Estimated by a model fitted to DFT

## C2/m TaTe2(20-1) on Pnma Ni2Ge(001)
ML-estimated r²SCAN+rVV10 results
separation work: 1.4 J/m^2

## Fm-3m Al(111) deposited on Pm-3m TmTl(111)
ML-estimated r²SCAN+rVV10 results
separation work: 1.8 J/m^2

## R-3m As(0001) deposited on P6/mmm BaAg₅(0001)
ML-estimated r²SCAN+rVV10 results
separation work: 1 J/m^2

## Fm-3m Na₂Te(111) deposited on P6₃/mmc WSe₂(0001)
ML-estimated r²SCAN+rVV10 results
separation work: 0.3 J/m^2

## P6/mmm ScB₂(11-20) deposited on Cmcm ZrSi₂(001)
ML-estimated r²SCAN+rVV10 results
separation work: 3.1 J/m^2

## Fd-3m HfMo₂(100) deposited on Fm-3m ScB₁₂(100)
ML-estimated r²SCAN+rVV10 results
separation work: 6.3 J/m^2

## Pm-3m FeRh(110) deposited on P6₃/mmc Sr(10-11)
ML-estimated r²SCAN+rVV10 results
separation work: 2.1 J/m^2

## I4/mmm Gd₂BiO₂(001) deposited on C2/m Ni₃Sn₄(100)
ML-estimated r²SCAN+rVV10 results
separation work: 2.3 J/m^2